# Properties predicted by machine learning for real and hypothetical materials

With ML-r2SCAN meta-GGA, we obtain for Li2CaBi2 (P-3m1) a predicted band gap Eg of 0.00 eV.
Calculations on a CdTa gate electrode on a-Al2O3 with ML-r2SCAN meta-GGA (remark: a learned potential made the glass; this method failed a lab check) yield an effective work function (EWF) of 3.84 eV.
Calculations on 1L SnO contacted by Ir(111) with ML-r²SCAN+rVV10 with HSE06 band edges (remark: this method failed a lab check) yield an electron Schottky barrier of 1.73 eV.
With ML-r²SCAN+rVV10 with HSE06 band edges, we obtain for NbAs2(20-1)/trigonal La2O3(01-11) (remark: this method failed a lab check) an electron Schottky barrier of 2.55 eV.